Machine-learning estimates for known or invented materials (not simulated directly)

[ML-r2SCAN] Li2Cr8InGaS16 [No. 2]: ion-clamped dielectric constant (r²SCAN) = 8.2